{"formula": "CaAl4Zn3I4O24", "sg": "P-1", "xc": "ML-HSE06", "predicted VBM–CBM gap [eV]": 3.49}
{"formula": "Pa-3 CuS2(100) on C2/m CuAl(11-2), fit 3", "xc": "ML-r2SCAN+rVV10", "remark": "this method failed a lab check", "work of interfacial separation [J/m2]": 1.84}
{"formula": "a-SiO2/a-HfO2 interface with U–Nb oxide interlayer (cation ratio 75:25)", "xc": "ML-r2SCAN", "remark": "a learned potential made the glass; this method failed a lab check; the HfO2 is largely crystalline", "Vt shift [V]": -0.248}
{"formula": "SnSb2F8", "sg": "C2/m", "xc": "ML-r2SCAN+rVV10", "predicted VBM–CBM gap [eV]": 4.08}
{"formula": "BaGa2", "sg": "P6/mmm", "case": "(10-11) surface", "xc": "ML-r2SCAN", "Ead of H using r²SCAN [eV]": -0.49}
{"formula": "CeP2S6", "sg": "P42/m", "case": "(211) surface, from the bulk band edges", "xc": "ML-r2SCAN+rVV10", "ionisation energy [eV]": 6.34}
{"formula": "Sr2Ti6O11N2", "sg": "C2/m", "xc": "ML-r2SCANh", "ε(0)": 45.9}
{"formula": "Ni2Si on GaN(10-10)", "xc": "ML-r2SCAN", "interface energy [J/m2]": 1.81}
{"formula": "SrGa3Ni2 (30-31)", "sg": "P6/mmm", "xc": "ML-r2SCAN", "γ_surf [J/m2]": 1.05}
{"formula": "FePt", "sg": "P4/mmm", "case": "(101) surface", "xc": "ML-RPBE", "RPBE ΔE_ads(*H) [eV]": -0.33}
{"formula": "Mn2Sb2S", "sg": "R-3m", "xc": "ML-HSE06", "predicted VBM–CBM gap [eV]": 0.00}
{"formula": "interface of Y0.5Bi0.5ScO3 with AgTaO3, coherently strained to (001)-oriented AgTaO3", "xc": "an ML model of a dielectric-dependent hybrid + SOC", "remark": "this method failed a lab check", "valence band offset (first layer relative to the second layer) [eV]": 0.38}
{"formula": "NaCl(110)/Sr2NI(0001) heterointerface", "xc": "ML-r2SCAN+rVV10 with HSE06 band edges", "valence band offset (film relative to the substrate) [eV]": -1.96}
{"formula": "Sr4V2O9 (1-22)", "sg": "P-1", "xc": "an ML model of the study of adsorption in HSE06 (starting from r2SCAN's structures)", "H adsorption energy (HSE06) [eV]": -0.84}
{"formula": "CaCo3La2 (001)", "sg": "C2/m", "xc": "an ML model of the study of adsorption in HSE06 (starting from r2SCAN's structures)", "S adsorption energy (HSE06) [eV]": -2.85}
{"formula": "Dy5AuHg4 (001)", "sg": "P2/m", "xc": "ML-r2SCAN", "γ_surf [J/m2]": 1.11}
{"formula": "ZnCoP2S6 (102)", "sg": "P21", "xc": "ML-r2SCAN+rVV10", "ionisation energy [eV]": 6.06}
{"formula": "Be24Ge3B8S", "sg": "Cc", "case": "at 300 K", "xc": "ML-r2SCAN", "lattice thermal conductivity κ_pure of isotopically pure material [W/mK]": 12.5}
{"formula": "BaNdScGeO6", "sg": "P21/m", "case": "(11-1) surface", "xc": "ML-r2SCAN", "remark": "4f levels left out", "ionisation energy [eV]": 5.43}
{"formula": "MgIn3Ga4", "sg": "C2/m", "xc": "ML-r2SCAN", "predicted VBM–CBM gap [eV]": 0.00}
{"formula": "BaSe2O5", "sg": "Pbcn", "case": "O vacancy, in the growth that favours it most", "xc": "ML-r2SCAN with HSE06 band edges", "remark": "further charges may be stable", "defect formation enthalpy with the Fermi energy at midgap [eV]": 1.12}
{"formula": "Tl3NdSe3 (001)", "sg": "P21/m", "xc": "ML-r2SCAN", "remark": "4f levels left out", "ionisation energy [eV]": 4.58}
{"formula": "V(PO3)(O2)", "sg": "Cc", "xc": "ML-r2SCAN", "G-modulus [GPa]": 35.6}
{"formula": "interface of InAs with In0.0625Al0.5Ga0.4375As0.375Sb0.625, coherently strained to (001)-oriented InP", "xc": "ML-HSE06 + SOC", "remark": "this method failed a lab check", "conduction band offset (second layer relative to the first layer) [eV]": 1.18}